ML-r2SCAN with spin–orbit coupling predicts that Bi2O(SO4)2 (#2) has a conduction-band spin-splitting coefficient α of 0.0000 eV Å.